Machine-learning estimates, not calculations

We ran surrogate r2SCAN+rVV10 on Ho(0001) with a TaTe2(20-1) overlayer and found that its interface separation energy is 2 J m⁻².
We ran surrogate r2SCAN+rVV10 on tetragonal HfO2(001) with a HfB12(100) overlayer (remark: this method failed a lab check: work of separation) and found that its interface separation energy is 2.36 J m⁻².
When Pna21 BeSiN2(100) on R-3c RhF3(01-12) is calculated with surrogate r2SCAN+rVV10, the interface separation energy is 1.98 J m⁻².
When Fd-3m ZrW2(111) on R-3m Tl2O(0001) is calculated with surrogate r2SCAN+rVV10 (remark: this method failed a lab check: work of separation), the interface separation energy is 1.64 J m⁻².
When Pm-3m BaSnO3(110) on P-3m1 BaMg2Bi2(0001) is calculated with surrogate r2SCAN+rVV10, the interface separation energy is 1.24 J m⁻².
We ran surrogate r2SCAN+rVV10 on I4/mmm NbPd3(001) on I4/mcm Mo2B(001) and found that its interface separation energy is 5.93 J m⁻².
When SrNb4O6(001) with a Ti2O(10-10) overlayer is calculated with surrogate r2SCAN+rVV10, the interface separation energy is 2.64 J m⁻².
We ran surrogate r2SCAN+rVV10 on FeBO3(0001) with a SnSe(100) [Pnma] overlayer and found that its interface separation energy is 0.72 J m⁻².